Compound  Symmetry  Method  Estimated minimum direct energy gap [eV]
AuNa5As2  P63/mmc, #194  ML-HSE06 hybrid DFT  1.1